Estimates, from a fitted model

For each compound: ML-estimated room-temperature resistivity [microhm-centimetres]; ML-estimated formation enthalpy per atom [eV/atom]; ML-estimated thermal conductivity κ [W m⁻¹ K⁻¹]; ML-estimated atomic volume Ω [Å³ per atom]
CuFe₂Ta₂LuGe₃ is 120, -0.44, 6.2, 15.4
Pd₄Rh₂O (palladium rhodium oxide) is 34, -0.16, 24, 13.7
Cu₃Sb₂ (copper antimonide) (Ibam) is 24, -0.04, 32, 17.6
NbTaZrCoS₄ is 170, -1.3, 2.4, 16.9